| Compound | Space group | Theory | Surface energy [J/m²] |
|---|---|---|---|
| Mg20Zr5Mn6In4 (02-27) surface | R-3m, No. 166 | ML-DFT (r2SCAN) | 1.07 |